Learned estimates of DFT results for known or invented materials

Crystal	Space group	Method	Result
cubic ordered Cu$_{4}$Te$_{0.5}$Se$_{2.5}$	F$\bar{4}$3m	ML-r2SCAN	interconnect figure of merit ρλ 25.0 ×10⁻¹⁶ Ω m²
tetragonal TiMn$_{2}$Al$_{8}$Cr$_{5}$Co	P4/mmm	ML-r2SCAN	magnetic moment per atom 0.003 μ_B/atom
cubic Zr$_{3}$PSe$_{3}$	I4$_{1}$32	ML-r2SCAN	opaque-surface solar absorptance α$_{sol}$ 55.4 %
Se6H15AgF6N3P	P-1	ML-r²SCAN+rVV10 shifted to the HSE06 gap	long-wavelength birefringence 0.200